PtCr2Se4(100) slab [C2/m] | ML-DFT (r2SCAN) | directionally averaged tensile surface stress: 0.80 N/m
Li4SiS4 [Pnma] | ML-DFT (r2SCAN) | vib. free energy (50 K): 51.6 meV atom⁻¹